ML-r2SCAN meta-GGA predicts that Au3Pt2Rh in P4/mmm has a ħω_p of 5.9 eV. ML-r2SCAN meta-GGA gives TiWGe in I4/mmm a ħω_p of 3.5 eV. ML-r2SCAN meta-GGA predicts that Ca5InSi5Ge in P1 has a ħω_p of 2.1 eV. ML-r²SCAN+U gives BaPrFe₂O₅ in P4/mmm a ħω_p of 1.4 eV. ML-r2SCAN meta-GGA predicts that Fe₂CoSi₄Ir₆Ru₃ in P6̄m2 has a ħω_p of 2.9 eV. ML-r2SCAN meta-GGA gives Zr₅TiRh₆ in C2/m a ħω_p of 3.3 eV. ML-r2SCAN meta-GGA gives Li₃Mn₈Al₅ in Pm3̄m a ħω_p of 3.3 eV. ML-r2SCAN meta-GGA predicts that YMnCr₂Ga₂Sb₂Pd₁₀ in P4₂/mmc has a plasma energy ħω_p (r2SCAN) of 3.1 eV. ML-r²SCAN+rVV10 gives Cu₅InTe₄ in P4/mmm a ħω_p of 3.6 eV. ML-r2SCAN meta-GGA gives Sc₂TaCo₅B₂ in P4/mbm a ħω_p of 2.7 eV. ML-r2SCAN meta-GGA predicts that Ba₃Pd₂Ag₄ in C2/m has a ħω_p of 3.5 eV. ML-r2SCAN meta-GGA gives La5Sc5SnRh3 in Cmcm a ħω_p of 1.8 eV.